Estimates, from a fitted model

# ML-estimated average atomic volume [Å^3]; ML-estimated melting point [K]; ML-estimated formation enthalpy [eV atom⁻¹]; ML-estimated highest optical phonon frequency [cm⁻¹]
BTeF7: 14.42, 413, -2.46, 1000
Cs0.69K0.31AgF4 (No. 140): 18.75, 639, -1.85, 570
Sm0.2Y0.8S (Fm-3m): 21.2, 2283, -2.29, 300
K2TaF6: 15.45, 948, -3.30, 610
Ca3Ge2O7: 13.86, 1744, -2.79, 840
YNb3O9 (No. 11): 12.33, 1851, -3.12, 910
FeBrO: 18.41, 1016, -1.25, 610
Sm3Fe5Se12 (No. 230): 22.4, 1340, -1.04, 260
Ba2CoSe2Cl2S6: 25.7, 863, -1.10, 490
MnAg2Rh6I6O27: 13.47, 1051, -0.73, 780
Rb2H4C4O15Mo2: 12.97, 758, -1.61, 2600
NiAu5: 15.92, 1171, 0.03, 180
NaInAs2H2Se8: 24.8, 607, -0.31, 980
EuHfCl6: 28.8, 910, -2.35, 310
RbLiAs2O6: 14.65, 1025, -1.81, 980
S2H3C13O2F2: 12.06, 592, -0.17, 3200
SBa5O8 (No. 14): 18.16, 1739, -2.85, 900
EuRh4P4: 15.81, 1622, -0.93, 470
Cs2CuCl1.5Br2.5: 34.7, 682, -1.55, 290
NaSr3Ir2O9: 13.05, 1544, -1.98, 730
Sb6TeI14: 40.7, 562, -0.28, 170
GeH4(NF)2: 9.48, 513, -1.02, 2700
Cu2Nb2TeO10: 11.95, 1529, -1.89, 910
Eu5AlIr3: 25.6, 1333, -0.52, 230
Cd25Sn21: 24.9, 466, -0.01, 130
LiGdTe2Se6: 25.9, 884, -0.76, 270
Na2Ca0.96Sr0.04MgP2O8: 11.39, 1472, -2.93, 1100
RbLaP4O12: 14.17, 1224, -2.79, 1200
RbNaO: 18.82, 960, -1.31, 330
Rb3BiH8S7: 20.5, 601, -0.54, 2000
Tm2TeS2O13: 13.97, 1098, -2.21, 1300
Tl5Nb2Te4Br9: 32.3, 757, -0.79, 250